Machine-learning estimates, not calculations

With ML-estimated r²SCAN+rVV10, we obtain for Co2MnGa(110) [Fm-3m]/Pt3Si(11-1) [C2/m] a W_sep of 3.76 J/m^2.
Calculations on CoPt(100) [P4/mmm]/Ni2Si(100) [Pnma] with ML-estimated r²SCAN+rVV10 yield a W_sep of 4.59 J/m^2.
With ML-estimated r²SCAN+rVV10, we obtain for LaMg2(111) [Fd-3m]/Cr(111) [Im-3m] a W_sep of 2.33 J/m^2.
With ML-estimated r²SCAN+rVV10, we obtain for CoSn2(100) [I4/mcm]/CoSi(111) [P213] a W_sep of 2.59 J/m^2.
With ML-estimated r²SCAN+rVV10, we obtain for Mo3B2(110) [P4/mbm]/RbNdSe2(10-14) [R-3m] (remark: this method failed a lab check: work of separation) a W_sep of 1.56 J/m^2.
With ML-estimated r²SCAN+rVV10, we obtain for Ti5Se4(110) [I4/m]/TmAu(100) [Pm-3m] a W_sep of 1.87 J/m^2.
With ML-estimated r²SCAN+rVV10, we obtain for Sr3Ti2O7(001) [I4/mmm]/YCuS2(001) [Pnma] a W_sep of 0.63 J/m^2.
With ML-estimated r²SCAN+rVV10, we obtain for Pm-3m Ti3AlC(100) on Pm-3m RuAl(100) a W_sep of 7.25 J/m^2.
With ML-estimated r²SCAN+rVV10, we obtain for Bi2Ru2O7(111) [Fd-3m]/IrGe4(0001) [P3121] a W_sep of 2.13 J/m^2.
With ML-estimated r²SCAN+rVV10, we obtain for SrSnO3(010) [Pnma]/Co3O4(100) [Fd-3m] a W_sep of 2.41 J/m^2.
Calculations on Cmcm CaAg(001) on P42/mnm IrO2(100) with ML-estimated r²SCAN+rVV10 yield a W_sep of 3.07 J/m^2.
With ML-estimated r²SCAN+rVV10, we obtain for Hf(0001) on B-ended TaB2(0001) (aluminium diboride structure) (remark: this method has passed no lab check, and failed one on pairs that react) a W_sep of 6.7 J/m^2.
Calculations on ScGe(010) [Cmcm]/TbAs(100) [Fm-3m] with ML-estimated r²SCAN+rVV10 yield a W_sep of 1.27 J/m^2.
With ML-estimated r²SCAN+rVV10, we obtain for TmAu(111) [Pm-3m]/HfSi2(010) [Cmcm] a W_sep of 2.82 J/m^2.
With ML-estimated r²SCAN+rVV10, we obtain for MgO2H2(0001) [P-3m1]/CuI(111)B [F-43m] a W_sep of 0.23 J/m^2.
With ML-estimated r²SCAN+rVV10, we obtain for Pd4Se(001) [P-421c]/ScSe(100) [Fm-3m] a W_sep of 2.83 J/m^2.
Calculations on CuPd(110)/Y2SiO5(001) with ML-estimated r²SCAN+rVV10 (remark: this method failed a lab check: a work of adhesion's change between two substrates) yield a W_sep of 1.06 J/m^2.
With ML-estimated r²SCAN+rVV10, we obtain for InGaN2(100) [Pmc21] [wurtzite (11-20)]/DyCl3(001) [Cmcm] a W_sep of 0.54 J/m^2.
Calculations on Tm(0001) [P63/mmc]/Co2MnSi(111) [Fm-3m] with ML-estimated r²SCAN+rVV10 yield a W_sep of 4.3 J/m^2.
Calculations on Pb(111)/C-terminated Ti3AlC(001) with ML-estimated r²SCAN+rVV10 (remark: this method has passed no lab check, and failed one on pairs that react) yield a W_sep of 1.65 J/m^2.
With ML-estimated r²SCAN+rVV10, we obtain for Fm-3m ZrN(100) on P42/mnm RuO2(110) a W_sep of 3.81 J/m^2.
Calculations on Nb3Ge(100) [Pm-3n]/Ni3B(011) [Pnma] with ML-estimated r²SCAN+rVV10 yield a W_sep of 4.92 J/m^2.
With ML-estimated r²SCAN+rVV10, we obtain for Ni(100) [Fm-3m]/SiO2(100) [P41212] (remark: this method failed a lab check: work of separation) a W_sep of 2.33 J/m^2.
Calculations on Fe(110) [Im-3m]/TiSe2(0001) [P-3m1] with ML-estimated r²SCAN+rVV10 yield a W_sep of 1.58 J/m^2.
Calculations on InGaO3(11-20) [P63/mmc]/Sr3Sn2O7(100) [Cmcm] with ML-estimated r²SCAN+rVV10 yield a W_sep of 1.95 J/m^2.
With ML-estimated r²SCAN+rVV10, we obtain for NiAl(110) [Pm-3m]/Pt2Ge3(001) [Pnma] a W_sep of 2.2 J/m^2.
With ML-estimated r²SCAN+rVV10, we obtain for TaN(100) [Fm-3m]/GaN(10-10) [P63mc] (remark: this method failed a lab check: work of separation) a W_sep of 2.52 J/m^2.
With ML-estimated r²SCAN+rVV10, we obtain for RbLuO2(10-14) [R-3m]/SiO2(10-11) [P3221] a W_sep of 1.51 J/m^2.
Calculations on PdCu3(110) [Pm-3m]/Ag(110) [Fm-3m] with ML-estimated r²SCAN+rVV10 yield a W_sep of 2.45 J/m^2.
Calculations on ZrGe2(010) [Cmcm]/Gd3NbO7(010) [Cmcm] with ML-estimated r²SCAN+rVV10 (remark: this method failed a lab check: work of separation) yield a W_sep of 0.98 J/m^2.
With ML-estimated r²SCAN+rVV10, we obtain for PtSb(10-10) [P63/mmc]/Ba2Nb5O9(001) [P4/mmm] a W_sep of 1.17 J/m^2.
Calculations on P63/mmc Os(0001) on P63/mmc PdTe(0001) with ML-estimated r²SCAN+rVV10 yield a W_sep of 3.17 J/m^2.